Values estimated by a neural network for known or invented materials (not first-principles results)

- Hf contact to 4H-SiC (000-1): ML-r2SCAN with HSE06 band edges (remark: this method failed a lab check) electron injection barrier 0.74 eV
- V3Ir on c-BN(110): ML-r2SCAN with HSE06 band edges (remark: this method failed a lab check) electron injection barrier 3.01 eV
- NiB contact to GaAs (001): ML-r2SCAN with HSE06 band edges (remark: this method failed a lab check) electron injection barrier 0.66 eV
- ScRh3 contact to AlGaN2 (000-1): ML-r2SCAN with HSE06 band edges (remark: this method failed a lab check) electron injection barrier 0.96 eV